Machine-learning estimates for real and hypothetical materials (not simulated directly)

amorphous Zr76B16Si8 by ML-r²SCAN (remark: a learned potential made the glass) → energy of formation ΔEf -0.21 eV atom⁻¹
ScF3 (space group R-3c) by ML-HSE06 → ε_inf 2.06
Td-WTe2–1L Bi2Te3 interface by ML-r2SCAN+rVV10 with HSE06 band edges (remark: this method failed a lab check) → ΦBn -0.25 eV
amorphous As49La40Y11 oxynitride with 6% N by ML-r²SCAN (remark: a learned potential made the glass) → estimated energy gap including band tails 3.49 eV
YRh in contact with 4H-SiC(0001) by ML-r2SCAN with HSE06 band edges (remark: this method failed a lab check) → ΦBn 1.33 eV
In2FeTe2S2 (space group I-4) by ML-HSE06 → estimated E_gap 2.06 eV
MnGe (manganese monogermanide) (space group Pm-3m), (221) facet by ML-r²SCAN → surface energy per unit area 0.54 J/m2
a-ZrO2 covered by crystalline YZrN2 by ML-r²SCAN (remark: a learned potential made the glass; this method failed a lab check) → effective work function of the metal on the dielectric 3.41 eV